amorphous Si91Cu9 oxynitride with 7% N was studied in ML-r2SCAN+rVV10 (remark: a learned potential made the glass), where its density equals 2.4 g/cm³.